Values estimated by a neural network for real and hypothetical materials (not calculations).

In₂Se₅ homobilayer (parent space group 15)
functional: ML-r2SCAN+rVV10
remark: this method failed a lab check
work of separation: 0.317 J/m²